Approximate values: calculated results with some random noise added.

The approximate r2SCAN with HSE06 band edges functional places the Schottky barrier to the conduction band for Zr2Pd on a ZnO(10-10) substrate (remark: this method failed its lab check) at -0.05 eV.
With exchange and correlation described by approximate r2SCAN+rVV10 with HSE06 band edges, the Schottky barrier to the conduction band for Fm-3m Ag(111) on Cm ScAl3N4(010) [wurtzite (11-20)] (remark: this method failed a lab check: a barrier's change between two metals on one substrate) is 2.81 eV.
Approximate r2SCAN+rVV10 with HSE06 band edges Schottky barrier to the conduction band for Fd-3m ZrW2(110) on R-3c LaAlO3(10-14) (remark: this method failed a lab check: a barrier's change between two metals on one substrate): about 1.14 eV.
The approximate r2SCAN+rVV10 with HSE06 band edges Schottky barrier to the conduction band for the TiN(100) [Fm-3m]/SrZrO3(010) [Pnma] contact (remark: this method failed a lab check: a barrier's change between two metals on one substrate) is about 0.80 eV.
The approximate r2SCAN+rVV10 with HSE06 band edges functional places the Schottky barrier to the conduction band for the CuAu(101)–NaCl(110) (rock salt type) interface at 2.98 eV.
Approximate r2SCAN with HSE06 band edges predicts the Schottky barrier to the conduction band for ScGe on F-terminated diamond(110) (remark: this method failed its lab check) to be 1.6 eV.
Estimated Schottky barrier to the conduction band for the W(100) [Pm-3n]/CdO(100) [Fm-3m] contact (remark: this method failed a lab check: a barrier's change between two metals on one substrate) (approximate r2SCAN+rVV10 with HSE06 band edges): about -1.41 eV.
Turning to the PdCoO2(0001) [R-3m]/La2Pd2O5(110) [P42/m] contact (remark: this method failed a lab check: a barrier's change between two metals on one substrate), the approximate r2SCAN+rVV10 with HSE06 band edges Schottky barrier to the conduction band amounts to 0.60 eV.
Result for WIr3 on a β-Ga2O3(100) substrate (remark: this method failed its lab check), approximate r2SCAN with HSE06 band edges level, Schottky barrier to the conduction band: 0.5 eV.
The approximate r2SCAN+rVV10 with HSE06 band edges functional places the Schottky barrier to the conduction band for the Ru(11-20)/1L-ZrSe3 junction (remark: the sheet didn't stay whole; this method failed a lab check: a barrier's change between two contacts, against spectra) at 0.18 eV.
Approximate r2SCAN+rVV10 with HSE06 band edges puts the Schottky barrier to the conduction band for I4/m Zr5Te4(100) on P213 FeSi(110) (remark: this method failed a lab check: a barrier's change between two metals on one substrate) at about 0.3 eV.
Within approximate r2SCAN with hybrid band edges, the Ec(Zr0.8Si0.2O2) - Ec(GaN) for amorphous Zr0.8Si0.2O2/GaN (remark: a learned potential made the glass; this method failed a lab check: barrier for electrons) comes to about 1.6 eV.
Checked the approximate r2SCAN+rVV10 with HSE06 band edges Schottky barrier to the conduction band for the Pd2B(010) [Pnnm]/CuInS2(110) [I-42d] contact (remark: this method failed a lab check: a barrier's change between two metals on one substrate) and got 0.84 eV.
What does approximate r2SCAN with HSE06 band edges give for the Schottky barrier to the conduction band of HfNi2Ga on β-Ga2O3(001) (remark: this method failed its lab check)? -0.26 eV.
